All values below are estimates from a machine-learned model of what the named method would give, not calculations or measurements. Some random noise has been added.

The ML-predicted r2SCAN value of the relaxed film-substrate work of separation for the Mg(0001)/LiF(110) junction incorporating 0.33 ML of nitrogen (remark: not checked against measurements) is about 0.9 J/m2.
For the relaxed separation energy per unit area for Au(001) deposited over carbon at 0.80 monolayer coverage on YF₃(111) (remark: this method failed a lab check: a work of adhesion's change between two substrates), the ML-predicted r²SCAN+rVV10 value is 0.4 J/m2.
Here the film-substrate work of separation (including relaxation, with the impurity remaining on the surface where it is more stable) for TiN(001) on Hf-ended HfB₂(0001) with 7.8e14 hydrogen atoms per square centimetre trapped beneath the film (remark: not checked against measurements) is given by ML-predicted r2SCAN as 1.0 J/m2.
Entry for the complex formed by Ge-site Y and Ge-site O in zinc-blende SiGe (ordered alloy): ML-predicted HSE06 binding energy (positive if they attract) (between neutral defects) = 3.2 eV.
Applied to Pt₃Sn(111) deposited over carbon at a dose of 5.6e14 cm^-2 on Pd-ended PdCoO₂(0001) (remark: not checked against measurements), ML-predicted r2SCAN gives the film-substrate work of separation (including relaxation, with the impurity remaining on the surface where it is more stable) as 3.0 J/m2.
For the Mo–vacancy complex (Mo<sub>i</sub>–Va<sub>N</sub>) in wurtzite aluminum nitride (No. 186), the binding energy of the complex (energy released on pairing) for neutral defects at the ML-predicted HSE06 level of theory is 3.7 eV.
We report the ML-predicted HSE06 binding energy (positive if they attract) (between neutral defects) for Ni on Ge's site next to interstitial Zn in zinc-blende SiGe (F-43m, an ordered alloy) as about 2.3 eV.
The binding energy of the complex for neutral defects (positive means attraction) that ML-predicted HSE06 assigns to a nearest-neighbor Li$_{\mathrm{i}}$–S$_{\mathrm{i}}$ pair in zinc-blende boron arsenide is 1.34 eV.
This section concerns Pt(001)/tetragonal zirconia-structured ZrO₂(001) with boron at a coverage of 1.12 ML between film and substrate (remark: not checked against measurements), whose relaxed work of separation (cost per unit area of detaching the film, with the impurity on the more favourable face) in ML-predicted r2SCAN is about 1.41 J/m2.
Q: What is the ML-predicted r2SCAN work of separation for an interface holding carbon at 0.71 monolayer coverage between Au(111) and YOF(0001) (remark: not checked against measurements)? A: 0.1 J/m2.
For a P substitutional on O adjacent to vanadium in an interstitial position in anatase titanium(IV) oxide (No. 141), the pairing energy (positive = bound) for neutral pair from neutral constituents at the ML-predicted HSE06 level of theory is 2.93 eV.
The ML-predicted HSE06 number for the E_b for neutral defects (positive = bound) of a defect pair of a fluorine interstitial and a substitutional boron impurity at the zinc site in zincblende SZn is 3.58 eV.
The ML-predicted HSE06 pairing energy (energy released on pairing) for neutral pair from neutral constituents for the complex formed by a Nb substitutional on Si and a Fe substitutional on Ge (Nb_Si–Fe_Ge) in zinc-blende Si₀.₅Ge₀.₅ (an ordered alloy) is about 2.3 eV.
System: interstitial N next to interstitial vanadium in diamond-cubic Ge (Fd-3m); functional: ML-predicted HSE06; binding energy (positive if they attract) (between neutral defects): 2.5 eV.
This section concerns F on Si's site next to Sc on Si's site in zinc-blende SiGe (F-43m, an ordered alloy), whose association energy (positive if bound) for neutral pair from neutral constituents in ML-predicted HSE06 is 2.09 eV.
What does ML-predicted HSE06 give for the interstitial detachment energy (cost of moving the added interstitial far from the cluster, all species neutral) of an interstitial zinc atom bound to a vacancy whose nearest neighbours include two Be in α-germanium? 3.2 eV.
